Estimated by a model fitted to DFT

With ML-estimated r²SCAN+rVV10, we obtain for the cubic ZrRh$_3$(100)/cubic MgAl$_2$O$_4$(100) interface (remark: this method failed a lab check: work of separation) a W$_{sep}$ of 2.71 J/m².
With ML-estimated r²SCAN+rVV10, we obtain for the tetragonal FeNi(001)/L12 Ni$_3$Si(111) interface a W$_{sep}$ of 4.4 J/m².
With ML-estimated r²SCAN+rVV10, we obtain for the orthorhombic Cu$_3$Sn(001)/bcc Na(100) interface a W$_{sep}$ of 1.31 J/m².
With ML-estimated r²SCAN+rVV10, we obtain for the orthorhombic FeAl$_3$Si$_2$(001)/bcc Mo(110) interface a W$_{sep}$ of 4.32 J/m².
With ML-estimated r²SCAN+rVV10, we obtain for the tetragonal PbF$_4$(001)/cubic BaSnO$_3$(100) interface a W$_{sep}$ of 1.15 J/m².
With ML-estimated r²SCAN+rVV10, we obtain for the hexagonal Mo$_2$GaC(0001)/tetragonal LaOBr(001) interface (remark: this method failed a lab check: work of separation) a W$_{sep}$ of 0.75 J/m².
Calculations on the monoclinic Ni$_3$Sn$_4$(100)/L12 VIr$_3$(100) interface with ML-estimated r²SCAN+rVV10 yield a W$_{sep}$ of 4.14 J/m².
Calculations on the rock-salt LaBi(100)/tetragonal Ta$_4$N$_5$(001) interface with ML-estimated r²SCAN+rVV10 yield a W$_{sep}$ of 1.6 J/m².
Calculations on the pyrite-type PdAs$_2$(111)/trigonal AlPO$_4$(0001) interface with ML-estimated r²SCAN+rVV10 (remark: this method failed a lab check: work of separation) yield a W$_{sep}$ of 1.06 J/m².
Calculations on the C15 NdMg$_2$(111)/rhombohedral CrCl$_3$(0001) interface with ML-estimated r²SCAN+rVV10 (remark: this method failed a lab check: work of separation) yield a W$_{sep}$ of 1.06 J/m².
With ML-estimated r²SCAN+rVV10, we obtain for Fdd2 Ag2O3(110) on I4/mcm KN3(112) a W$_{sep}$ of 0.86 J/m².
Calculations on the CrB-type TaB(001)/trigonal La$_2$O$_3$(0001) interface with ML-estimated r²SCAN+rVV10 (remark: this method failed a lab check: work of separation) yield a W$_{sep}$ of 1.85 J/m².